Surrogate-model predictions

| crystal | space group | system | theory | remark | result |
|---|---|---|---|---|---|
| InGaZnO4 | P2/m | Ti_In-V_Ga complex, an ordered alloy | ML-predicted HSE06 | - | complex binding energy with E_F at mid-gap 0.7 eV |
| zinc-blende GaP | - | Sb in interstitial configuration in charge state -1 | ML-predicted HSE06 | - | migration energy 0.91 eV |
| 4H-SiC | - | complex of Se on the C site and interstitial H | ML-estimated HSE06 | shallow levels aren't counted | ε(+1/-1) referenced to the valence band edge 3.07 eV |
| β-Ga2O3 | - | Si_O-Zn_Ga pair | ML-estimated HSE06 | - | stabilization energy of the pair in Si_O(-1) + Zn_Ga(-1) → Si_O–Zn_Ga(-2) -0.32 eV |
| zinc-blende GaAs | F-43m | carbon in place of one arsenic atom paired with zirconium substituting for gallium | ML-estimated HSE06 | - | binding energy (positive if they attract) (C_As(-1) + Zr_Ga(+1) → C_As–Zr_Ga(0)) 0.49 eV |
| Hf0.5Zr0.5O2 in hafnia's polar orthorhombic form, with Hf and Zr in alternate (001) planes | - | Al on Hf's site next to W on Hf's site | ML-HSE06 | - | energy released by the reaction Al_Hf(+1) + W_Hf(+2) → Al_Hf–W_Hf(+3) 0.12 eV |
| monoclinic ZrO2 | - | nearest-neighbor pair of Ta in place of one Zr atom and Fe substituting for Zr | ML-predicted HSE06 | shallow levels aren't counted | position of the -1/-2 level above the VBM 4.97 eV |
| ZrSiO4 | I41/amd | vacant Si site paired with one O atom in an interstitial position at nearest-neighbour distance | ML-predicted HSE06 | - | neutral complex dissociation energy 2.22 eV |
| rutile (TiO2) | - | nearest-neighbor pair of a Cu interstitial and a Cl atom at an interstitial site | ML-predicted HSE06 | shallow levels aren't counted | +4/+3 transition level relative to the CBM (downward) 3.07 eV |
| CdTe | - | Pd on interstitial sites carrying total charge +1, zinc-blende | ML-predicted HSE06 | - | migration energy 0.32 eV |
| wurtzite GaN | - | interstitial K beside Sn at a Ga site | estimated HSE06 | - | complex binding energy with E_F at the conduction band's bottom -0.23 eV |
| wurtzite AlN | P63mc | single N interstitial directly beside the Mg_Al substitutional defect | ML-predicted HSE06 | shallow levels aren't counted | energy of the +1/0 transition above the valence band top 1.11 eV |
| LiTaO3 | R3c | interstitial Ar atoms with charge 0, rhombohedral | ML-estimated r2SCAN | - | kinetic barrier to long-range diffusion 1 eV |
| rhombohedral perovskite LaAlO3 | - | Ga occupying one Al site directly beside substitutional Ti on the Al site | surrogate HSE06 | - | pair binding energy (Ga_Al(0) + Ti_Al(+1) → Ga_Al–Ti_Al(+1)) 0.07 eV |
| θ-Al2O3 | C2/m | B on Al's site next to Cu on Al's site | surrogate HSE06 | - | pair binding energy at total charge 0 0.42 eV |
| C | Fd-3m | interstitial H next to interstitial vanadium (V, which isn't a vacancy) | ML-estimated DFT-HSE06 | shallow levels aren't counted | (+1/0) CTL above the VBM 3.22 eV |